1. TbSF in P6_3/mmc, #194: ML-r2SCAN shifted to the HSE06 gap Abbe no. 19.8
2. Cd3Fe9O16 in Aem2, #39: ML-r2SCAN+U mean acoustic wave velocity 3.44 km s⁻¹
3. MgZn7Te8 in F-43m: ML-r2SCAN + SOC linear spin-splitting coefficient for holes 0.0819 eV Å
4. RbLiPdCl6 in P312: ML-r2SCAN+rVV10 shifted to the HSE06 gap static index of refraction (electronic only) 1.95
5. FeNi2Rh in Pnma, #62: ML-r2SCAN ε_2 at 633 nm 35.8
6. Ti3Ni2IrGa3 in P-62m: ML-r2SCAN T_ord (mean field) 117 K
7. Sr2InAlS5 in Cmc2_1, #36, at 300 K: ML-r2SCAN+rVV10 percent of heat-carrying phonon scattering due to four-phonon processes 12.4
8. Hf4AuC2N in R-3m, #166: ML-r2SCAN energy of the lowest-lying plasmon 16.9 eV